Estimates for ideal, clean interfaces

- P4132 Ta3Al2C(110) on Fm-3m SrPo(100): ML-r²SCAN+rVV10 (remark: this method failed a lab check: work of separation) work of separation 1.1 J/m²
- YB6(110) [Pm-3m] on BaSnO3(110) [Pm-3m]: ML-r²SCAN+rVV10 (remark: this method failed a lab check: work of separation) work of separation 2.42 J/m²